Estimates for ideal, clean interfaces

film of FeCo(110) on Cu₃TaTe₄(100)
functional: estimated r2SCAN+rVV10
remark: this method failed a lab check: work of separation
interface separation energy: 1.69 J m⁻²

film of VB(010) on cubic ZnS(110)
functional: estimated r2SCAN+rVV10
remark: this method failed a lab check: work of separation
interface separation energy: 2.06 J m⁻²